Learned estimates of DFT results for real and hypothetical materials.

formula; space group; system; theory; E_form [eV]
monoclinic C11H11N3O; P2_1; neutral C vacancy (VC), C-rich; ML-r2SCAN; 0.24
orthorhombic Ta10RuPt; Pca2_1; neutral Pt vacancy (VPt), Pt-rich; ML-r2SCAN; 4.78
orthorhombic SiGeO4; Pmn2_1; neutral O vacancy (VO), O-rich; ML-r2SCAN; 5.07
orthorhombic RbB4CN3; Pmma; neutral N vacancy (VN), N-rich; ML-r2SCAN; 7.22
Y3PtAl3B2; P-62m; neutral Al vacancy, Al-rich; ML-r2SCAN; 2.30
SrIrO4; C2/c; neutral O vacancy, O-rich; ML-r2SCAN; 1.86
orthorhombic LiNH2SO3; Pca2_1; neutral Li vacancy (VLi), Li-rich; ML-r2SCAN+U; 5.88
monoclinic YNb2N3; C2/m; neutral N vacancy (VN), N-rich; ML-r2SCAN; 2.68